V₃Ir deposited on InGaP₂ (110) by ML-r²SCAN with HSE06 band edges (remark: this method failed a lab check) => electron barrier 0.80 eV
MgRh deposited on β-Ga₂O₃ (100) by ML-r²SCAN with HSE06 band edges (remark: this method failed a lab check) => electron barrier 0.15 eV